Q: What does ML-HSE06 hybrid DFT give for a Sn substitutional on Ga in MgGa2SiAs4 [I-42m, #121] (remark: further charges may be stable)?
A: The charge-state transition level (0/+1) referenced to the VBM is 1.60 eV.

Task: estimate the ML-r2SCAN+rVV10 result for the (001) surface of Ba2Sr6CaI18 [Pbam].
Answer: ionization potential (IP) 6.36 eV